Machine-learning estimates, not calculations

compound & system & functional & activation energy for migration [eV] \\
\hline
InP & Ru interstitial [+4], zinc-blende & surrogate HSE06 & 2.19 \\